Note: every value here is a machine-learned estimate of the named method's result; none was calculated or measured. Some random noise has been added.

Method: estimated r2SCAN+rVV10; property: relaxed film-substrate work of separation; structure: an overlayer of Au(111) on Sc2O3(110) (bixbyite structure) with a sheet density of 9.5e14 O atoms per cm² at the buried interface (remark: this method failed a lab check: a work of adhesion's change between two substrates); value: 1.56 J/m².
We consider a layer of Cu(111) on a substrate of rutile-type RuO2(110) with an amount of O equivalent to 2/3 ML sandwiched between them (remark: this method has passed no lab check, and failed one on pairs that react), for which the estimated r2SCAN+rVV10 relaxed separation work is 2.0 J/m².
With the estimated r2SCAN functional, the relaxed work of adhesion for Bi(0001) on CoSi2(111) (fluorite structure) with B at 1.14 monolayer coverage between them (remark: not checked against measurements) works out to about 0.4 J/m2.
The relaxed adhesion energy (work per area to split the interface, minimized over which surface keeps the impurity) obtained with estimated r2SCAN for Bi(0001)/tetragonal zirconia-type ZrO2(101) with an amount of Mg equivalent to 1.86 ML between film and substrate (remark: not checked against measurements) is about 0.63 J/m2.
In the case of the interface between Ir(001) and ZrO2(-111) (baddeleyite structure) containing S at a coverage of 0.58 ML (remark: not checked against measurements), the relaxed work of separation (impurity left on the energetically preferred surface) from estimated r2SCAN is about 0.0 J/m².
In estimated r2SCAN, the work of separation after relaxation associated with Nb(110) on delafossite-type PtCoO2(01-12) with Cl at a coverage of 0.89 ML where the two meet (remark: not checked against measurements) is about 0.1 J/m².
In this work, the relaxed separation energy per unit area for a layer of Sn(100) on a substrate of VC(110) (rock salt structure) with H at 10.3 atoms per nm² sandwiched between them (remark: this method has passed no lab check, and failed one on pairs that react) at the estimated r2SCAN+rVV10 level is 0.8 J/m2.
What does estimated r2SCAN+rVV10 give for the interfacial work of separation of B-ended AlB2(0001) (aluminium diboride structure) covered first with S at a dose of 9.2e14 cm^-2 and then with Cd(0001) (remark: this method has passed no lab check, and failed one on pairs that react)? 0.6 J/m2.
When Zr-ended aluminium diboride-type ZrB2(0001) covered first with N at an areal density of 11.5 nm^-2 and then with Cu(111) (remark: this method has passed no lab check, and failed one on pairs that react) is treated with estimated r2SCAN+rVV10, the work of separation (relaxed, with the impurity staying on whichever surface gives the lower energy) is 2.6 J/m².
Within the estimated r2SCAN approximation, the relaxed film-substrate work of separation for an interface holding 0.45 ML of O between Pd(111) and olivine-type BeAl2O4(100) (remark: not checked against measurements) takes the value 0.9 J/m2.
